LuNa<sub>2</sub>F<sub>6</sub> (R3m, no. 160) | ML-r²SCAN | Debye temperature: 296 K
Lu2Mo3O12 (C2/c) | ML-r²SCAN | Debye temperature: 352 K
GaPd<sub>3</sub>Mn<sub>2</sub> (Pmmm, no. 47) | ML-r²SCAN | Debye temperature: 342 K
Hg<sub>4</sub>Zn<sub>8</sub>Te<sub>3</sub>S<sub>9</sub> (Cc, no. 9) | ML-r2SCAN+rVV10 | Debye temperature: 231 K
Ta<sub>3</sub>Ni<sub>5</sub>B<sub>15</sub>Ru<sub>2</sub> (P-4m2, no. 115) | ML-r²SCAN | Debye temperature: 665 K
Bi<sub>2</sub>Sc<sub>2</sub>La<sub>2</sub>As (I4/mmm, no. 139) | ML-r2SCAN+rVV10 | Debye temperature: 235 K
PtHgF6 (R-3) | ML-r2SCAN+U | Debye temperature: 173 K
IrNi<sub>4</sub>TiO<sub>8</sub> (Cm, no. 8) | ML-r²SCAN | Debye temperature: 486 K
Th13Be6Ge2N15 (I4/mmm) | ML-r²SCAN | Debye temperature: 407 K
SrSc3Hf4O12 (P1) | ML-r2SCAN+U | Debye temperature: 503 K
Sc5Si4Zn (P4/mmm) | ML-r²SCAN | Debye temperature: 508 K
NiTaSi (Pnma, no. 62) | ML-r²SCAN | Debye temperature: 446 K